ML estimates for known or invented materials (not first-principles results).

We ran ML-r2SCAN on a learned potential's paths on Ca migration by the vacancy mechanism in Ca16Hf17N34 (F-43m) (path: the easiest) and found that its migration barrier is 1.9 eV.

We ran ML-r2SCAN meta-GGA on non-crystalline ZrO2-Nb2O5-Ta2O5-Al2O3 (molar ratio 63.9:23.1:6.8:6.1) (remark: a learned potential made the glass) and found that its static dielectric constant is 21.

When the Fr2CoF4 (213) surface (I4/mmm) is calculated with ML-r2SCAN meta-GGA, the VBM depth below vacuum is 3.4 eV.

We ran ML-HSE06 with spin–orbit coupling on the interface of ZnSe with Zn0.6875Mg0.3125S0.0625Se0.9375, strained to GaAs (001) (remark: this method failed a lab check) and found that its conduction band offset Ec(Zn0.6875Mg0.3125S0.0625Se0.9375) − Ec(ZnSe) is 0.1 eV.

We ran ML-HSE06 hybrid DFT on Sc6WO12 (R-3) and found that its estimated electronic band gap is 4.7 eV.

When TaV2Bi3O12 (Cm) is calculated with ML-HSE06, on the structure from r2SCANh, the HSE06 electronic dielectric constant is 4.9.

When Rb3Bi2Cl9 (P321) is calculated with ML-r2SCAN meta-GGA, the optical dielectric constant calculated with r2SCAN is 3.2.

We ran ML-r2SCAN with hybrid band edges on the a-La0.7Dy0.3O1.5/InAs interface (remark: a learned potential made the glass; this method failed a lab check; 4f levels left out) and found that its conduction band offset (barrier for electrons) is 3.2 eV.

When YCoRhAs2 (I-4m2) is calculated with ML-r2SCAN meta-GGA, the formation energy per atom is -0.8 eV/atom.

We ran ML-r2SCAN+rVV10 on Cs5Cr2S6 (P1) and found that its formation energy per atom is -1.2 eV/atom.

When In0.625Al0.0625Ga0.3125As/In0.9375Ga0.0625As0.25P0.75 on In0.75Al0.25As(001) is calculated with ML-HSE06 with spin–orbit coupling (remark: this method failed a lab check), the valence band offset Ev(In0.625Al0.0625Ga0.3125As) − Ev(In0.9375Ga0.0625As0.25P0.75) is 0.2 eV.

When a vacant nitrogen site (Va_N) in Be3AlN3 (P63/mmc) is calculated with ML-HSE06 hybrid DFT (remark: further charges may be stable), the (+1/0) thermodynamic transition level above the valence band edge is 4.3 eV.

We ran ML-r2SCAN+rVV10 with HSE06 band edges on monolayer ZrNCl on Ni(100) (remark: this method failed a lab check) and found that its Schottky barrier to the conduction band is 0.1 eV.

When Ti2Ge3Si (Pmma) is calculated with ML-DFT (PBEsol), the intrinsic resistivity at 300 K is 22 μΩ cm.

When W4Ni5Pt3 (P2) is calculated with ML-r2SCAN meta-GGA, the compression modulus is 291 GPa.

We ran ML-r2SCAN+U on Nb3Mo(VO4)6 (R3) and found that its compression modulus is 42 GPa.